an ML model of the study of adsorption in HSE06+D4 (starting from r2SCAN's structures) gives the ScAu3(111) surface [Pm-3m, cubic] an adsorption energy of CO by HSE06+D4 of -0.9 eV.
ML-HSE06 + SOC gives CdSe/CdS0.125Te0.875 on CdTe(001) (remark: this method failed a lab check) a hole barrier from the first layer into the second of -0.4 eV.